crystal & symmetry & method & predicted VBM–CBM gap [eV] \\
\hline
Ba21Li14Ca2Si15 & C2 & ML-HSE & 0.44 \\